Estimated by a model fitted to DFT

ML-r2SCAN+rVV10 run on P3̄m1 HfTe₂(0001)/P6̄m2 InSe(0001) stack (remark: this method failed a lab check: work of separation) finished: work per unit area to separate the interface into two free surfaces = 0.3 J/m^2
ML-r2SCAN+rVV10 run on P6₃/mmc YCuO₂(112̄0)/Fm3̄m NaBr(100) stack finished: work per unit area to separate the interface into two free surfaces = 0.6 J/m^2
ML-r2SCAN+rVV10 run on Im3̄ IrAs₃(100)/Fm3̄m MgSe(100) stack finished: work per unit area to separate the interface into two free surfaces = 0.4 J/m^2
ML-r2SCAN+rVV10 run on P6/mmm NbB₂(0001)/P2₁/c MoO₂(010) stack finished: work per unit area to separate the interface into two free surfaces = 3.6 J/m^2